Surrogate-model predictions

At the ML-predicted HSE06 level, As on Hf's site next to La on Hf's site in HfO2 in Pca21 (remark: shallow levels aren't counted) shows a (+1/0) defect level above the top of the valence band of 0.73 eV.